Output of a DFT surrogate for known or invented materials (not calculations):

crystal; method; density [g/cm^3]
melt-quenched amorphous SiYOx (Si:Y = 55:45); an ML model of a learned potential; 3.66
silicon yttrium aluminum oxynitride glass (Y/(Si+Y+Al) = 0.2, Al/(Si+Y+Al) = 0.17, N/(N+O) = 0.13); an ML model of a learned potential; 3.07
Si0.45Sr0.35Mg0.2O1.45 glass; an ML model of a learned potential; 3.36
silicon yttrium aluminum oxynitride glass (Y/(Si+Y+Al) = 0.41, Al/(Si+Y+Al) = 0.08, N/(N+O) = 0.31); an ML model of a learned potential; 3.89
Si0.61Sc0.27Al0.12O1.805 glass; an ML model of a learned potential; 2.60
amorphous Si77La19Al4 oxynitride with 31% N; an ML model of a learned potential; 3.46
Si0.75Al0.14La0.06Mg0.05O1.85 glass; an ML model of a learned potential; 2.54
amorphous Si51Al27Y22 oxynitride with 37% N; an ML model of a learned potential; 3.43
Ge0.05Si0.15As0.04Se0.76 glass; an ML model of a learned potential; 3.58
Al0.46Ti0.33Ta0.21O1.875 glass; an ML model of a learned potential; 4.61
Ge0.48Se0.42S0.1 glass; an ML model of a learned potential; 4.43
amorphous Sb62Ga11As4S23; an ML model of a learned potential; 5.38
amorphous Al32La31Si30Mg7 oxide; an ML model of a learned potential; 4.00
amorphous Al55Y22Si23 oxide; an ML model of a learned potential; 3.32
Ge0.34Si0.17Te0.1Se0.39 glass; an ML model of a learned potential; 4.19
amorphous La35Si35Sr30 oxide; an ML model of a learned potential; 4.60